# Estimates from a network trained on simulations for materials that may not exist (not simulated directly)

When a Cs2 F6 K1 Zn1(111) slab (Fm-3m, cubic) is calculated with ML-DFT-r2SCAN, the work function is 4.89 eV.